Machine-learning estimates, not calculations

Formula, Symmetry, System, Theory, Result
monoclinic hafnium(IV) oxide, P21/c, Hf–Ti defect pair (Hf_i–Ti_Hf), ML-estimated HSE06, binding energy (positive if they attract) (Ti_Hf(0) + Hf_i(+4) → Ti_Hf–Hf_i(+4)) 0.81 eV
sapphire (aluminum(III) oxide), -, Li–Zr defect pair (Li_i–Zr_Al), surrogate HSE06, binding energy (positive if they attract) (Fermi level at the conduction band's bottom) 1.47 eV